{"compound": "LaSc₂Ag₃Se₆", "space_group": "P1̄, No. 2", "method": "ML-r2SCAN+rVV10", "remark": "without LO-TO splitting", "ω_max(Γ) [cm^-1]": 243}
{"compound": "Cs₄Hg₃Zn₃Ge₂Se₁₂", "space_group": "P1̄, No. 2", "method": "ML-DFT (r2SCAN)", "remark": "without LO-TO splitting", "ω_max(Γ) [cm^-1]": 295}
{"compound": "RbBr", "space_group": "Fm-3m", "method": "ML-r2SCAN+rVV10", "remark": "without LO-TO splitting", "ω_max(Γ) [cm^-1]": 105}
{"compound": "Ba₂Hg(BO₃)₂", "space_group": "Pnnm, No. 58", "method": "ML-DFT (r2SCAN)", "remark": "without LO-TO splitting", "ω_max(Γ) [cm^-1]": 1359}